C32H30S2 in P-1 was studied in ML-r²SCAN+U+rVV10 and HSE06, where its static k value equals 3.8. Within ML-r2SCAN, potassium magnesium orthovanadate (KMgVO4) in R-3 is found to have a static k value of 7. Si4Ge2S9O3 in P4332 was studied in ML-r2SCAN, where its static k value equals 5.2. Within ML-HSEsol, GaZn2O2N in P63mc is found to have a static k value of 9. Within ML-r2SCAN, ZrLa2O5 in Pnma is found to have a static k value of 23. Within ML-r²SCAN and r²SCAN+rVV10, Ag2In2TeSe3 in C2 is found to have a static k value of 12. Within ML-r2SCAN, Ga2In2Zn4Al2O13 in P63/mmc is found to have a static k value of 10. CoCaTeO6 in C2 was studied in ML-r²SCAN+U and HSE06, where its static k value equals 11.